## rhombohedral Rh$_3$Ir$_4$Si (R$\bar{3}$m, #166)
ML-DFT (r2SCAN) results
formation energy: -0.2 eV/atom

## rhombohedral Na$_2$Cd$_3$I$_8$ (R$\bar{3}$m, #166)
ML-hybrid DFT (HSE06) results
formation energy: -0.9 eV/atom

## orthorhombic ZnAs$_2$Al (Cmcm, #63)
ML-DFT (r2SCAN) results
formation energy: -0.2 eV/atom

## triclinic Mg$_2$Nb$_2$O$_7$ (P$\bar{1}$, #2)
ML-DFT (r2SCAN) results
formation energy: -3.0 eV/atom

## orthorhombic Ra$_3$Sr$_2$Sn$_4$O$_{13}$ (Cmcm, #63)
ML-r2SCAN+rVV10 results
formation energy: -2.5 eV/atom

## rhombohedral ZnGa$_2$Cu$_2$Ge$_4$P$_8$ (R$\bar{3}$m, #166)
ML-r2SCAN+rVV10 results
formation energy: -0.2 eV/atom

## Y4Pt3 (I-43d)
ML-DFT (r2SCAN) results
formation energy: -1.1 eV/atom

## trigonal CaCl$_2$F$_{12}$ (P$\bar{3}$, #147)
ML-HSE06+D3 results
formation energy: -1.2 eV/atom